A fitted model's guesses for possibly hypothetical materials (not simulated directly)

| Crystal | Symmetry | Theory | Electronic polarizability volume [Å³ per formula unit] |
|---|---|---|---|
| DyBi₂O₄I | P4/mmm | ML-r2SCAN | 22.0 |
| Ca₂BiNbO₆ | C2/m | ML-r2SCAN | 19.1 |
| Li3Cu3Sn6B2N13 | F-43m | ML-r2SCAN | 41.4 |
| ScAgS₂ | Pnma | ML-HSE06 | 13.3 |
| RbSc₃O₅ | Pnma | ML-HSE06 | 14.0 |
| Cs2Na6CaLaCuBr14 | P-3m1 | ML-r2SCAN+rVV10 and HSE06 | 61.6 |
| HfAl₃Cd₃Ag₃S₁₁ | P2₁2₁2₁ | ML-r2SCAN | 65.1 |
| PuI2Cl | Immm | ML-HSE06 | 18.5 |
| BaSrH₂N₂ | Pnma | ML-r2SCAN | 10.8 |
| huntite-type terbium aluminum borate | - | ML-HSE06 | 17.5 |
| MgInGaFeTeS₄ | P1̄ | ML-r2SCAN and r2SCAN+rVV10 | 30.9 |
| BaAl2Ge2O8 | P-3 | ML-HSE06 | 16.4 |
| BaGd₂S₄ | Fd3̄m | ML-r2SCAN | 28.2 |
| Fe₂H₃Br | P3̄m1 | ML-HSE06 | 9.8 |
| KZnBe₃I₉ | P6̄c2 | ML-r2SCAN | 59.4 |
| CaGa2SiO6 | P21/c | ML-r2SCAN | 11.7 |